Estimates, from a fitted model

Columns: ML-estimated band gap [electron-volts]; ML-estimated modulus of rigidity [GPa]; ML-estimated energy of formation [eV/atom]; ML-estimated Vickers hardness H_V [gigapascals]; ML-estimated Debye temperature [K]
Cr₂GeO₄ = 2.33 70 -2.06 10.8 496
Cs₂SnI₅.₁Cl₀.₉ = 1.42 5.0 -1.16 0.65 101
Al₃LuSe₆ = 2.63 20.5 -1.33 2.92 229
HfGa2PbO6 = 3.53 58 -2.41 7.1 366
CsSm₂AsS₇ = 2.44 16.7 -1.38 2.11 222
LaP₇O₁₉ = 7.62 28.1 -2.57 6.0 428
Ba₄La₀.₃₃Sn₀.₆₇SbSe₈ = 1.67 16.7 -1.62 2.26 179
I4/mmm Si₂O = 1.25 44.1 -1.02 10.3 510
Ca0.5Cd0.5SiO3 = 5.71 58 -2.93 6.9 518
Pb(InSe₂)₂ = 1.17 19.9 -0.59 1.14 183
MgAg2SnWS6 = 1.68 17.5 -0.63 1.93 209
CdAg₂GeTe₄ = 0.73 14.1 -0.19 1.46 162
Y₄Lu₂Se₃O₆ = 3.43 60 -3.51 5.8 363
Ge₀.₀₈Sn₀.₉₂S = 1.16 19.3 -0.49 0.84 223
MnSiTe = 1.25 25.8 -0.32 3.22 247
Ce₃AsS₁.₂₅Se₃.₇₅Br₂ = 1.85 22.0 -1.77 2.02 210